Co3Zr on amorphous SiO2 by ML-r2SCAN (remark: a learned potential made the glass) → unrelaxed Wad 1.9 J/m^2
CdSb on an a-SiO2 substrate by ML-r2SCAN (remark: a learned potential made the glass) → unrelaxed Wad 0.1 J/m^2
Ta3Au on amorphous HfO2 with 4.5 O/nm² between them by ML-r2SCAN (remark: a learned potential made the glass) → unrelaxed Wad 3.3 J/m^2
Co3Y on amorphous HfO2 with 2 O/nm² between them by ML-r2SCAN (remark: a learned potential made the glass) → unrelaxed Wad 3.4 J/m^2
crystalline ReW on an a-HfO2 substrate by ML-r2SCAN (remark: a learned potential made the glass) → unrelaxed Wad 2.8 J/m^2
VLa on an a-HfSiO4 substrate by ML-r2SCAN (remark: a learned potential made the glass) → unrelaxed Wad 2.5 J/m^2
BaRe on amorphous HfSiO4 by ML-r2SCAN (remark: a learned potential made the glass) → unrelaxed Wad 2.2 J/m^2
Zr3Y on an a-HfSiO4 substrate by ML-r2SCAN (remark: a learned potential made the glass) → unrelaxed Wad 2.8 J/m^2
crystalline MoNi on amorphous ZrO2 by ML-r2SCAN (remark: a learned potential made the glass) → unrelaxed Wad 2.8 J/m^2
NbAl on an a-ZrO2 substrate by ML-r2SCAN (remark: a learned potential made the glass) → unrelaxed Wad 2.3 J/m^2
largely disordered RuY on an a-Al2O3 substrate, with 7 O/nm² at the interface by ML-r2SCAN (remark: a learned potential made the glass) → unrelaxed Wad 3.2 J/m^2
InSb on an a-Al2O3 substrate, with 2 O/nm² at the interface by ML-r2SCAN (remark: a learned potential made the glass) → unrelaxed Wad 1.7 J/m^2
crystalline MoAu on amorphous Al2O3 by ML-r2SCAN (remark: a learned potential made the glass) → unrelaxed Wad 1.5 J/m^2
largely disordered IrAl on an a-ZrO2 substrate by ML-r2SCAN (remark: a learned potential made the glass) → unrelaxed Wad 3.3 J/m^2
C3Tl on amorphous Al2O3 by ML-r2SCAN (remark: a learned potential made the glass) → unrelaxed Wad 0.7 J/m^2
Ta3Mn on an a-SiO2 substrate by ML-r2SCAN (remark: a learned potential made the glass) → unrelaxed Wad 2.3 J/m^2
W3N on amorphous ZrO2 by ML-r2SCAN (remark: a learned potential made the glass) → unrelaxed Wad 2.7 J/m^2
IrSr on an a-SiO2 substrate by ML-r2SCAN (remark: a learned potential made the glass) → unrelaxed Wad 2.0 J/m^2
FeMo on an a-Al2O3 substrate by ML-r2SCAN (remark: a learned potential made the glass) → unrelaxed Wad 2.3 J/m^2
largely disordered CdSc on amorphous ZrO2 with 7 O/nm² between them by ML-r2SCAN (remark: a learned potential made the glass) → unrelaxed Wad 4.2 J/m^2
largely disordered AuTl on an a-Al2O3 substrate by ML-r2SCAN (remark: a learned potential made the glass) → unrelaxed Wad 0.4 J/m^2
largely disordered TiZr on amorphous HfO2 by ML-r2SCAN (remark: a learned potential made the glass) → unrelaxed Wad 4.3 J/m^2
crystalline La3Ti on an a-HfO2 substrate by ML-r2SCAN (remark: a learned potential made the glass) → unrelaxed Wad 3.5 J/m^2
Sc3Os on an a-Al2O3 substrate by ML-r2SCAN (remark: a learned potential made the glass) → unrelaxed Wad 3.6 J/m^2
Cr3Ag on an a-SiO2 substrate by ML-r2SCAN (remark: a learned potential made the glass) → unrelaxed Wad 0.5 J/m^2
crystalline Nb3MoC4 on an a-Al2O3 substrate, with 2 O/nm² at the interface by ML-r2SCAN (remark: a learned potential made the glass) → unrelaxed Wad 2.3 J/m^2
crystalline Al3Ag on amorphous ZrO2 by ML-r2SCAN (remark: a learned potential made the glass) → unrelaxed Wad 2.1 J/m^2
crystalline TaWN2 on an a-ZrO2 substrate by ML-r2SCAN (remark: a learned potential made the glass) → unrelaxed Wad 1.4 J/m^2
YCa on an a-ZrO2 substrate by ML-r2SCAN (remark: a learned potential made the glass) → unrelaxed Wad 4.1 J/m^2
crystalline Hf3AlN4 on an a-Al2O3 substrate by ML-r2SCAN (remark: a learned potential made the glass) → unrelaxed Wad 1.6 J/m^2
crystalline Re3Ti on amorphous Al2O3 by ML-r2SCAN (remark: a learned potential made the glass) → unrelaxed Wad 2.9 J/m^2
largely disordered Hf3Rh on an a-HfSiO4 substrate by ML-r2SCAN (remark: a learned potential made the glass) → unrelaxed Wad 3.3 J/m^2